Estimated by a model fitted to DFT

estimated hybrid DFT (HSE06) predicts that the Re<sub>W</sub>–Fe<sub>i</sub> pair in 2H-tungsten diselenide (P6<sub>3</sub>/mmc) has a pairing energy (Re<sub>W</sub><sup>×</sup> + Fe<sub>i</sub><sup>×</sup> -> (Re<sub>W</sub>–Fe<sub>i</sub>)<sup>×</sup>, energy cost of separating the pair) of 0.43 eV.